Surrogate-model predictions for possibly hypothetical materials (not calculations)

Calculations on CsRbNaBiF6 in P21/c with ML-DFT-r2SCAN yield an ε_∞ of 2.29.
With ML-DFT-HSE06, we obtain for PbScO2H2F3 in No. 2 an ε_∞ of 2.89.
With ML-HSEsol, we obtain for Sn8LiRb4SeBr19 in No. 1 an ε_∞ of 4.49.
Calculations on MgZnTe2 in P-1 with ML-DFT-HSE06 yield an ε_∞ of 5.85.
Calculations on BaGe2Te2Se3 in No. 141 with ML-DFT-HSE06 yield an ε_∞ of 7.23.
With ML-DFT-HSE06, we obtain for BaSr2Ti2H14 in I4/mmm an ε_∞ of 4.63.
With ML-DFT-HSE06, we obtain for the zinc hafnium niobium oxide ZnHfNb2O8 in No. 113 an ε_∞ of 4.86.
With ML-DFT-HSE06, we obtain for nitrogen(III) fluoride in No. 186 an ε_∞ of 1.89.
Calculations on Ba2ZrO4 in Pbam with ML-DFT-r2SCAN yield an ε_∞ of 4.07.
With ML-r²SCAN+U, we obtain for the praseodymium niobium oxide PrNb3O9 in No. 12 an ε_∞ of 5.33.
With ML-DFT-HSE06, we obtain for the sodium strontium cerium fluoride NaSrCeF6 in No. 164 an ε_∞ of 2.18.
Calculations on gadolinium tungstate in No. 198 with ML-DFT-r2SCAN yield an ε_∞ of 2.68.
With ML-DFT-HSE06, we obtain for PbSbO5P in No. 2 an ε_∞ of 3.79.
Calculations on CaSbAsSe6 in No. 2 with ML-DFT-HSE06 yield an ε_∞ of 7.73.
Calculations on MgCaSrTeO6 in No. 7 with ML-DFT-HSE06 yield an ε_∞ of 3.37.
With ML-DFT-r2SCAN, we obtain for C25H32F6NO2PRu in No. 1 a r2SCAN electronic dielectric constant of 2.58.
With ML-DFT-r2SCAN, we obtain for GaGeO3 in No. 162 a r2SCAN electronic dielectric constant of 3.67.
Calculations on Bi2InTaO7 in Imma with ML-DFT-r2SCAN yield an ε_∞ of 6.02.
Calculations on C9H14N2O2S2 in No. 2 with ML-HSE06, on the structure from r²SCAN+rVV10 yield an ε_∞ of 2.87.
Calculations on NaLa2AgSe4 in R-3m with ML-DFT-r2SCAN yield an ε_∞ of 6.56.
Calculations on YLaLi2Si2O8 in No. 123 with ML-DFT-r2SCAN yield an ε_∞ of 3.32.
With ML-PBEsol+U, we obtain for Ca4Mg4Mn3V3O14 in P-1 an ε_∞ of 4.68.
With ML-r²SCAN+U and HSE06, we obtain for the manganese indium fluoride MnInF5 in No. 55 an ε_∞ of 2.21.
Calculations on Nb3TiLaBa4O15 in No. 156 with ML-DFT-HSE06 yield an ε_∞ of 4.57.